ML-r²SCAN+rVV10 gives a-Si₀.₆₅W₀.₂₃In₀.₁₂O₂.₁₇ (remark: a learned potential made the glass) a Young's modulus of 51.1 GPa.
ML-r2SCAN gives Lu₇Pd₂Sb₂ (space group Imm2, no. 44) a shear modulus of 35.1 GPa.